Estimated by a model fitted to DFT

compound, method, remark, ideal work of separation [J m-2]
Fm-3m Ca(111) on F-43m AlAs(110), estimated r2SCAN+rVV10, this method failed a lab check: work of separation, 1.46
ScB12(110)/Tl(0001) junction, estimated r2SCAN+rVV10, -, 1.55